Estimates, from a fitted model

For each compound: ML-estimated Debye temperature Θ_D [K]; ML-estimated enthalpy of formation [eV/atom]; ML-estimated polycrystalline bulk modulus [gigapascals]; ML-estimated average volume per atom [Å³]; ML-estimated highest phonon frequency [cm⁻¹]
Lu0.7Sc0.3MnSi | 365, -0.64, 111, 17.05, 370
PrP7 | 357, -0.53, 54, 20.3, 500
Pr3Ni1.56Sn6.3Zn0.7 | 246, -0.68, 73, 24.0, 210
Pb0.2Sn0.9Se0.1Te0.8 | 178, -0.30, 38.2, 31.3, 100
GeCo3N | 365, -0.16, 196, 10.55, 600
Pr3Ni2S0.1C1.9N2.9 | 345, -0.9, 135, 14.75, 1200
InTa2P3O6 | 335, -2.0, 82, 15.29, 890
Fe0.5Rh1.5 | 432, -0.09, 231, 13.44, 240
Au5Ga2 (Ibam) | 160, -0.15, 127, 16.73, 180
Pd2NbSc | 244, -0.59, 148, 16.71, 230
BSiPt3 | 242, -0.47, 222, 13.37, 710
SrAlNb3 | 272, -0.06, 90, 21.4, 340
Li0.88Nb3N3.41O0.59 (P63/mcm) | 468, -1.4, 228, 10.81, 740
Fe0.24Ni0.76 | 461, -0.11, 183, 11.14, 290
Fe4TmB (P6/mmm) | 414, -0.26, 156, 12.72, 520
YbFe2Zn18.97Cd1.03 | 301, -0.12, 90, 15.48, 270
Li0.3Br0.6Ta0.4S2 | 189, -0.8, 19.6, 23.3, 530
GdFe3.2P12Ru0.8 | 627, -0.61, 158, 14.21, 510
Pd0.84Pt0.16S2 | 255, -0.29, 45.3, 18.62, 420
Gd0.05Ho0.95 (P63/mmc) | 188, -0.08, 42.4, 31.1, 140
TaTi | 188, -0.02, 138, 17.75, 250
InPd2Mg | 243, -0.69, 117, 16.42, 250
ZrB2Rh2C | 430, -0.60, 250, 11.24, 1000
DyPt4Ge2 | 228, -0.8, 177, 16.99, 250